# Surrogate-model predictions for possibly hypothetical materials

[ML-DFT (r2SCAN)] hexagonal N6W5 (P63/mcm): average linear thermal expansion coefficient at 300 K = 4 ppm/K